Machine-learning estimates, not calculations

a Nb$_{2}$GaC(10-10) [P6$_{3}$/mmc]/SnS(100) [Pnma] stack was studied in ML-estimated r2SCAN+rVV10 (remark: this method failed a lab check: work of separation), where its interfacial work of separation equals 0.9 J/m^2.
Pm-3m HoMg(110) on Pnma Ru2Si(010) was studied in ML-estimated r2SCAN+rVV10, where its interfacial work of separation equals 3.58 J/m^2.
a NdSb(100) [Fm-3m]/Hf$_{3}$Si$_{2}$(100) [P4/mbm] stack was studied in ML-estimated r2SCAN+rVV10, where its interfacial work of separation equals 1.89 J/m^2.
Hf(0001) on C-ended W2C(110) (ζ-Fe2N structure) was studied in ML-estimated r2SCAN+rVV10 (remark: this method has passed no lab check, and failed one on pairs that react), where its interfacial work of separation equals 4.79 J/m^2.
Within ML-estimated r2SCAN+rVV10, a LaSeF(10-10) [P6$_{3}$/mmc]/KZnF$_{3}$(110) [Pm-3m] stack is found to have an interfacial work of separation of 0.52 J/m^2.
a ThTe(110) [Pm-3m]/HoHg(110) [Pm-3m] stack was studied in ML-estimated r2SCAN+rVV10, where its interfacial work of separation equals 2.04 J/m^2.
a LaPt$_{2}$(110) [Fd-3m]/PrAlO$_{3}$(11-20) [R-3c] stack was studied in ML-estimated r2SCAN+rVV10 (remark: this method failed a lab check: work of separation), where its interfacial work of separation equals 2.12 J/m^2.
a Ti$_{3}$B$_{4}$(001) [Immm]/TiS$_{2}$(0001) [P-3m1] stack was studied in ML-estimated r2SCAN+rVV10 (remark: this method failed a lab check: work of separation), where its interfacial work of separation equals 2.5 J/m^2.
Within ML-estimated r2SCAN+rVV10, a NiSi(011) [Pnma]/ZnF$_{2}$(110) [P4$_{2}$/mnm] stack (remark: this method failed a lab check: work of separation) is found to have an interfacial work of separation of 0.95 J/m^2.
Within ML-estimated r2SCAN+rVV10, a ScNiSb(110) [F-43m]/SrAs(10-10) [P-62m] stack is found to have an interfacial work of separation of 1.68 J/m^2.
Within ML-estimated r2SCAN+rVV10, a SnSe(010) [Cmcm]/RbBr(100) [Fm-3m] stack is found to have an interfacial work of separation of 0.25 J/m^2.
P42/mnm MgF2(110) on I-42d ZnSnSb2(100) was studied in ML-estimated r2SCAN+rVV10, where its interfacial work of separation equals 0.23 J/m^2.
an YSi(001) [Cmcm]/YbSi$_{2}$(10-11) [P6/mmm] stack was studied in ML-estimated r2SCAN+rVV10, where its interfacial work of separation equals 1.58 J/m^2.
a Ru$_{4}$Si$_{3}$(010) [Pnma]/HfO$_{2}$(110) [Fm-3m] stack was studied in ML-estimated r2SCAN+rVV10 (remark: this method failed a lab check: work of separation), where its interfacial work of separation equals 1.54 J/m^2.
Pm-3m CuAu3(111) on Fm-3m Rh(111) was studied in ML-estimated r2SCAN+rVV10, where its interfacial work of separation equals 3.23 J/m^2.
Within ML-estimated r2SCAN+rVV10, an YCu$_{5}$(10-10) [P6/mmm]/Sn(110) [I4$_{1}$/amd] stack is found to have an interfacial work of separation of 2.31 J/m^2.